The numbers that follow are not calculations or measurements: all are machine-learned estimates of what the specified method would give. Some random noise has been added.

Note that the surrogate HSE binding energy (neutral pair from neutral constituents, energy cost of separating the pair) for the As-Li pair (As(Si)–Li(Si)) in zinc-blende Si0.5Ge0.5 (F-43m, alloy with ordered site occupancy) is about 1.5 eV.
The Eb (energy cost of separating the pair) for neutral defects obtained with surrogate HSE for the (O_i + As_O) complex in fluorite ceria is 1.5 eV.
For the binding energy (positive if they attract) (between neutral defects) for Au on Si's site next to Y on Si's site in diamond cubic Si (Fd-3m), the surrogate HSE value is about 1.7 eV.
The pair binding energy for neutral pair from neutral constituents (positive means attraction) obtained with surrogate HSE for a missing Hf atom next to an As-for-Hf substitution in monoclinic hafnium oxide is 3.48 eV.
Surrogate r²SCAN+rVV10 puts the impurity-modified work of separation for the Pd(001)-on-Sr-ended SrSnO₃(010) interface carrying Ti at a dose of 1.2e15 cm^-2 (remark: this method failed a lab check: a work of adhesion's change between two substrates) at about 2.6 J m-2.
System: Ba(110) on TiN(110) with 2.0e14 H atoms per square centimetre trapped beneath the film (remark: this method has passed no lab check, and failed one on pairs that react); functional: surrogate r²SCAN+rVV10; impurity-modified work of separation: 2.1 J m-2.
For a substitutional Sb atom placed at the Nb₂AlC-on-Ge(110) interface (remark: an idealized interface), the segregation energy (best interface site versus semiconductor bulk, negative values favour pile-up) expected from surrogate r²SCAN is -1.06 eV.
For Pt at an interstitial site trapped by a dopant-vacancy complex of composition Zn3V in Si, we find the surrogate HSE attachment energy (one extra neutral interstitial joining a neutral cluster, positive if bound) to be 2.21 eV.
According to surrogate HSE, the complex binding energy for neutral defects (positive if bound) for a Ti_i-Mn_Hf pair in ordered Hf0.5Zr0.5O2 (Pc, #7, an ordered alloy) equals about 6.5 eV.
With the surrogate HSE functional, the total association energy (energy released when the vacancy and all dopants come together, all species neutral) for the vacancy-dopant cluster C2Sb2V in Si works out to 4.5 eV.
For reference, the surrogate r²SCAN segregation energy for P on a host lattice site at the Si(111) face beneath a layer of CuGa₂ (remark: an idealized interface) is -1.1 eV.
As for interstitial Fe next to interstitial Pt in α-quartz SiO2 (P3221), the binding energy of the complex for neutral pair from neutral constituents (positive means attraction) with surrogate HSE comes out at 2.0 eV.
